Values estimated by a neural network for materials that may not exist (not first-principles results):

ML-DFT-r2SCAN gives a (10-10)-oriented surface of dicalcium germanide [P-62m] an electron work function of 2.51 eV.